# Machine-learning estimates for real and hypothetical materials (not simulated directly)

compound, space group, system, method, remark, result
Cu₁₁Al₉, P2/m, -, ML-r²SCAN, -, electrical resistivity at 300 K 8.4 μΩ cm
KCeYHfO₆, P4̄, -, ML-r2SCAN0, -, estimated bandgap energy 4.96 eV
Ca₂Al₂Hf₂O₉, Pbcn, Au_Al, ML-r2SCAN with HSE06 band edges, further charges may be stable, (0/-) thermodynamic transition level above the valence band edge 3.35 eV
β-Al₀.₅In₀.₂₅Ga₁.₂₅O₃/β-AlGaO₃ on a (2̄01) β-AlGaO₃ substrate, -, -, an ML model of a dielectric-dependent hybrid with spin–orbit coupling, this method failed a lab check, valence band discontinuity ΔEv (positive if higher in the first layer) 0.43 eV
YAl₀.₂₅In₀.₇₅O₃/KTa₀.₇₅Nb₀.₂₅O₃ on a (001) PbHfO₃ substrate, -, -, an ML model of a dielectric-dependent hybrid with spin–orbit coupling, this method failed a lab check, conduction band discontinuity ΔEc (positive if higher in the second layer) -1.56 eV
ZnCo₄Pd₇F₂₄, I4₁/acd, -, ML-HSE06, -, estimated bandgap energy 2.48 eV
amorphous 66.2TiO₂-29.9Ta₂O₅-3.9PbO (mol%), -, -, ML-r2SCAN+rVV10, a learned potential made the glass, density 6.08 g/cm³
Pd (100)/B₆O (011̄2) junction, -, -, ML-r2SCAN+rVV10, this method failed a lab check, work of separation 3.40 J m⁻²